Approximate values from a learned model for known or invented materials (not simulated directly):

compound; symmetry; system; functional; isochoric volumetric heat capacity [MJ/(m³ K)]
orthorhombic Li2Mg(C2O4)2; Pnma; at 300 K; ML-DFT-r2SCAN; 2.4
monoclinic AlAs2CrS6; C2/c; at 300 K; ML-DFT-r2SCAN; 1.8
monoclinic Ba2Sr6Ti4Mn3O22; Cc; at 300 K; ML-r2SCAN+U; 2.8
monoclinic LiHoO2; P2_1/c; at 300 K; ML-DFT-r2SCAN; 2.7
rhombohedral Sr3FeRhO6; R-3c; at 300 K; ML-r2SCAN+U; 2.6
monoclinic C8H11N9O5; P2_1/m; at 300 K; ML-DFT-r2SCAN; 1.9
orthorhombic Gd3InS6; Cmc2_1; at 300 K; ML-DFT-r2SCAN; 1.6
BeFeTi(PO4)3; R3c; at 300 K; ML-r2SCAN+U; 2.2
Ca4Fe2CuAs2O13; P21/m; at 300 K; ML-r2SCAN+U; 2.9
orthorhombic Ra2SrCaSb2O; Ama2; at 300 K; ML-r2SCAN+rVV10; 1.2
orthorhombic CrSnO(RbO3); Pnma; at 300 K; ML-DFT-r2SCAN; 2.3
triclinic SrLaZnNbO6; P1; at 300 K; ML-DFT-r2SCAN; 2.7